## Zr3Fe on amorphous ZrO2 with 2 O/nm² between them
ML-r²SCAN results
remark: a learned potential made the glass; this method failed a lab check
effective work function (EWF): 3.62 eV

## largely disordered Al$_3$Hf/a-ZrO$_2$ interface, with 7 O/nm² at the interface
ML-r²SCAN results
remark: a learned potential made the glass; this method failed a lab check
effective work function (EWF): 3.50 eV

## Zr$_3$Ti/a-SiO$_2$ interface
ML-r²SCAN results
remark: a learned potential made the glass; this method failed a lab check
effective work function (EWF): 3.66 eV

## Ta$_3$Ni/a-HfSiO$_4$ interface
ML-r²SCAN results
remark: a learned potential made the glass; this method failed a lab check
effective work function (EWF): 4.18 eV

## largely disordered RuFe on amorphous Al2O3
ML-r²SCAN results
remark: a learned potential made the glass; this method failed a lab check
effective work function (EWF): 4.62 eV

## crystalline HfNbC$_2$/a-HfO$_2$ interface
ML-r²SCAN results
remark: a learned potential made the glass; this method failed a lab check
effective work function (EWF): 4.02 eV

## NiW on amorphous Al2O3
ML-r²SCAN results
remark: a learned potential made the glass; this method failed a lab check
effective work function (EWF): 4.24 eV

## NbSb on amorphous HfO2
ML-r²SCAN results
remark: a learned potential made the glass; this method failed a lab check
effective work function (EWF): 4.43 eV

## crystalline Au$_3$Ta/a-HfO$_2$ interface, with 4.5 O/nm² at the interface
ML-r²SCAN results
remark: a learned potential made the glass; this method failed a lab check
effective work function (EWF): 4.97 eV

## La$_3$Mo/a-ZrO$_2$ interface
ML-r²SCAN results
remark: a learned potential made the glass; this method failed a lab check
effective work function (EWF): 3.57 eV

## crystalline TiVN$_2$/a-ZrO$_2$ interface
ML-r²SCAN results
remark: a learned potential made the glass; this method failed a lab check
effective work function (EWF): 3.76 eV

## Cu$_3$Ru/a-HfSiO$_4$ interface
ML-r²SCAN results
remark: a learned potential made the glass; this method failed a lab check
effective work function (EWF): 4.28 eV

## AgMo/a-HfO$_2$ interface
ML-r²SCAN results
remark: a learned potential made the glass; this method failed a lab check
effective work function (EWF): 3.86 eV

## Sr3Mn on amorphous HfO2 with 4.5 O/nm² between them
ML-r²SCAN results
remark: a learned potential made the glass; this method failed a lab check
effective work function (EWF): 3.31 eV

## SnTa on amorphous HfO2 with 7 O/nm² between them
ML-r²SCAN results
remark: a learned potential made the glass; this method failed a lab check
effective work function (EWF): 4.44 eV

## La$_3$Ni/a-ZrO$_2$ interface, with 2 O/nm² at the interface
ML-r²SCAN results
remark: a learned potential made the glass; this method failed a lab check
effective work function (EWF): 3.51 eV

## Sn$_3$Ta/a-Al$_2$O$_3$ interface, with 4.5 O/nm² at the interface
ML-r²SCAN results
remark: a learned potential made the glass; this method failed a lab check
effective work function (EWF): 4.67 eV

## BaCd/a-HfO$_2$ interface, with 2 O/nm² at the interface
ML-r²SCAN results
remark: a learned potential made the glass; this method failed a lab check
effective work function (EWF): 3.41 eV

## crystalline PdW/a-ZrO$_2$ interface, with 7 O/nm² at the interface
ML-r²SCAN results
remark: a learned potential made the glass; this method failed a lab check
effective work function (EWF): 5.02 eV

## largely disordered PbRh on amorphous HfO2
ML-r²SCAN results
remark: a learned potential made the glass; this method failed a lab check
effective work function (EWF): 4.39 eV

## crystalline NbRe/a-HfO$_2$ interface
ML-r²SCAN results
remark: a learned potential made the glass; this method failed a lab check
effective work function (EWF): 3.98 eV

## crystalline TaPdC$_2$/a-HfSiO$_4$ interface, with 2 O/nm² at the interface
ML-r²SCAN results
remark: a learned potential made the glass; this method failed a lab check
effective work function (EWF): 5.33 eV

## largely disordered PdTi on amorphous HfSiO4 with 7 O/nm² between them
ML-r²SCAN results
remark: a learned potential made the glass; this method failed a lab check
effective work function (EWF): 4.42 eV

## crystalline Ti3MoN4 on amorphous ZrO2 with 4.5 O/nm² between them
ML-r²SCAN results
remark: a learned potential made the glass; this method failed a lab check
effective work function (EWF): 4.80 eV

## Mo$_3$Ru/a-SiO$_2$ interface
ML-r²SCAN results
remark: a learned potential made the glass; this method failed a lab check
effective work function (EWF): 4.10 eV

## W$_3$Pb/a-ZrO$_2$ interface
ML-r²SCAN results
remark: a learned potential made the glass; this method failed a lab check
effective work function (EWF): 4.31 eV

## crystalline Ni$_3$Zr/a-HfO$_2$ interface
ML-r²SCAN results
remark: a learned potential made the glass; this method failed a lab check
effective work function (EWF): 3.92 eV

## crystalline Mn/a-HfSiO$_4$ interface, with 2 O/nm² at the interface
ML-r²SCAN results
remark: a learned potential made the glass; this method failed a lab check
effective work function (EWF): 4.58 eV

## crystalline Nb$_3$WC$_4$/a-HfO$_2$ interface
ML-r²SCAN results
remark: a learned potential made the glass; this method failed a lab check
effective work function (EWF): 4.14 eV

## crystalline Ag$_3$Ni/a-Al$_2$O$_3$ interface
ML-r²SCAN results
remark: a learned potential made the glass; this method failed a lab check
effective work function (EWF): 4.48 eV

## BaPb/a-HfO$_2$ interface
ML-r²SCAN results
remark: a learned potential made the glass; this method failed a lab check
effective work function (EWF): 3.29 eV

## Au$_3$Mn/a-HfO$_2$ interface, with 4.5 O/nm² at the interface
ML-r²SCAN results
remark: a learned potential made the glass; this method failed a lab check
effective work function (EWF): 5.68 eV